* ZrO2–V3Pt interface, with 4.5 O/nm² at the interface: ML-r²SCAN (remark: a learned potential made the glass; this method failed a lab check) EWF 4.15 eV
* ZrO2–crystalline Mo3TaC4 interface: ML-r²SCAN (remark: a learned potential made the glass; this method failed a lab check) EWF 4.14 eV
* SiO2–CaCu interface: ML-r²SCAN (remark: a learned potential made the glass; this method failed a lab check) EWF 3.03 eV
* Al2O3–Hf3V interface: ML-r²SCAN (remark: a learned potential made the glass; this method failed a lab check) EWF 3.62 eV
* HfO2–TaMg interface: ML-r²SCAN (remark: a learned potential made the glass; this method failed a lab check) EWF 3.30 eV
* Lu3Ti on amorphous ZrO2 with 4.5 O/nm² between them: ML-r²SCAN (remark: a learned potential made the glass; this method failed a lab check) EWF 3.49 eV
* ZrO2–crystalline HfMo interface, with 7 O/nm² at the interface: ML-r²SCAN (remark: a learned potential made the glass; this method failed a lab check) EWF 3.60 eV
* SiO2–largely disordered LuZr interface: ML-r²SCAN (remark: a learned potential made the glass; this method failed a lab check) EWF 3.29 eV
* largely disordered CaW on amorphous HfO2: ML-r²SCAN (remark: a learned potential made the glass; this method failed a lab check) EWF 3.34 eV
* SiO2–crystalline MoWC2 interface: ML-r²SCAN (remark: a learned potential made the glass; this method failed a lab check) EWF 4.22 eV
* Al2O3–crystalline HfAlN2 interface: ML-r²SCAN (remark: a learned potential made the glass; this method failed a lab check) EWF 3.44 eV
* ZrO2–crystalline Mo3LaN4 interface, with 2 O/nm² at the interface: ML-r²SCAN (remark: a learned potential made the glass; this method failed a lab check) EWF 3.98 eV
* HfO2–crystalline YZrN2 interface, with 2 O/nm² at the interface: ML-r²SCAN (remark: a learned potential made the glass; this method failed a lab check) EWF 3.88 eV
* crystalline Hf3AlC4 on amorphous HfO2 with 2 O/nm² between them: ML-r²SCAN (remark: a learned potential made the glass; this method failed a lab check) EWF 3.47 eV
* Al2O3–crystalline MoWC2 interface: ML-r²SCAN (remark: a learned potential made the glass; this method failed a lab check) EWF 4.19 eV
* ZrO2–crystalline AgAlC2 interface: ML-r²SCAN (remark: a learned potential made the glass; this method failed a lab check) EWF 3.82 eV